About these data: all values are estimated by a machine-learned model of the named method and are neither calculated nor measured. Some random noise has been added.

Q: What is the surrogate HSE06 E$_{bind}$ for neutral defects (energy cost of separating the pair) for the Ca-Ru pair (CaGe–RuGe) in Ge? A: 1.38 eV.
For an interstitial carbon atom bound to the Be4V complex in Ge (germanium) (remark: all defects neutral), the surrogate HSE06 binding energy of the added interstitial is about 3.6 eV.
The pairing energy (neutral defects, positive if bound) for a pair made of Ba at a substitutional site and Ca at a substitutional site (Ba_Ge–Ca_Ge) in Ge, according to surrogate HSE06, is 2.3 eV.
According to surrogate HSE06, the interstitial trapping energy for a single manganese interstitial bound to a vacant site bordered by one Sn in substitutional positions in Ge (germanium) (remark: all defects neutral) equals 2.9 eV.
Surrogate HSE06 | the copper interstitial trapped by the vacancy-dopant cluster Ge3V in diamond cubic silicon (Fd-3m, cubic) (remark: all defects neutral) | incremental interstitial binding energy | 3.36 eV
Surrogate HSE06 | the Zr_Ge–Cᵢ pair in zinc-blende SiGe (F4̄3m, alloy with ordered site occupancy) | Eb (energy cost of separating the pair) for neutral pair from neutral constituents | about 2.42 eV
Our surrogate HSE06 estimate of the interstitial trapping energy (energy before capture minus energy after, neutral charge states throughout) for the zirconium interstitial trapped by a vacancy with four C on neighbouring lattice sites in α-Ge is 6.1 eV.
Method: surrogate HSE06; property: pair binding energy (neutral pair from neutral constituents, positive if bound); structure: the In_Ge-Ti_i complex in α-germanium; value: about 1.3 eV.
For the binding energy (isolated defects minus complex) for neutral pair from neutral constituents for Al on Ge's site next to interstitial O in zinc-blende SiGe (F-43m, an ordered alloy), the surrogate HSE06 value is about 1.3 eV.
In the surrogate HSE06 description of a defect pair of Al incorporated on the Si sublattice and Na incorporated on the Si sublattice in zinc-blende Si0.5Ge0.5 (F-43m, cubic, ordered alloy structure), the association energy (energy released on pairing) for neutral defects is about 0.59 eV.
Our surrogate HSE06 estimate of the pair binding energy for neutral defects (positive means attraction) for vanadium on Si's site next to interstitial Mn in diamond cubic Si (Fd-3m) is 1.83 eV.
The trap binding energy (last interstitial only, all species neutral, positive if trapped) that surrogate HSE06 assigns to an interstitial silver atom trapped by the dopant-decorated vacancy Te4V in diamond-cubic germanium is about 1.4 eV.
The surrogate HSE06 data give the E<sub>bind</sub> (positive = bound) for neutral pair from neutral constituents for a substitutional cadmium impurity complexed with chromium in an interstitial position in Si as about 1.8 eV.
Density functional theory with surrogate HSE06 puts the binding energy (positive if they attract) (between neutral defects) for a pair made of B incorporated on the Si sublattice and Ca incorporated on the Si sublattice (B_Si–Ca_Si) in zinc-blende Si0.5Ge0.5 (ordered alloy) at 0.3 eV.
